Q: What does ML-r²SCAN+rVV10 give for TaNaS<sub>5</sub>(100) surface (space group P2<sub>1</sub>/c)?
A: The valence band maximum below the vacuum level is 5.19 eV.

Q: What does ML-r2SCAN meta-GGA give for VNaN<sub>2</sub>(001) surface (space group P-1)?
A: The valence band maximum below the vacuum level is 4.02 eV.

Q: What does ML-r2SCAN meta-GGA give for the (120) surface of BaTiO3 (space group Pbcm)?
A: The valence band maximum below the vacuum level is 6.07 eV.

Task: estimate the ML-r²SCAN+rVV10 result for the rhombohedral DyPSe3 (0001) surface (space group R-3, No. 148) (remark: 4f levels left out).
Answer: valence band maximum below the vacuum level 6.29 eV

Task: estimate the ML-r²SCAN+rVV10 result for ZnMg<sub>3</sub>Sb<sub>2</sub>N<sub>6</sub>(001) surface (space group P2<sub>1</sub>).
Answer: valence band maximum below the vacuum level 5.25 eV

Q: What does ML-r2SCAN meta-GGA give for Be<sub>2</sub>SrS<sub>3</sub>(103) surface (space group Immm)?
A: The valence band maximum below the vacuum level is 5.41 eV.

Q: What does ML-r2SCAN meta-GGA give for AgTa<sub>10</sub>K<sub>2</sub>Sb<sub>5</sub>O<sub>39</sub>(010) surface (space group Ima2)?
A: The valence band maximum below the vacuum level is 6.52 eV.

Q: What does ML-r2SCAN meta-GGA give for TiGaSbO<sub>6</sub>(110) surface (space group P-42<sub>1</sub>m)?
A: The valence band maximum below the vacuum level is 7.97 eV.